{"compound": "Ge₅Si₁₁", "space_group": "Cm", "system": "Rh on the Ge site (Rh_Ge)", "method": "ML-r2SCAN with HSE06 band edges", "remark": "further charges may be stable", "acceptor ionization energy (0/-1) [eV]": 0.71}
{"compound": "HfTe₃", "space_group": "P2₁/m", "method": "ML-r²SCAN", "room-temperature resistivity [uOhm cm]": 63}